1. Ir solute in Ru at 550 K: ML-DFT (r2SCAN) Gibbs free energy of grain boundary segregation -0.16 eV
2. K solute in Pt at 750 K: ML-DFT (r2SCAN) Gibbs free energy of grain boundary segregation -1.26 eV
3. Cd solute in Cu at 900 K: ML-DFT (r2SCAN) Gibbs free energy of grain boundary segregation -0.49 eV
4. Au solute in Cu at 550 K: ML-DFT (r2SCAN) Gibbs free energy of grain boundary segregation -0.33 eV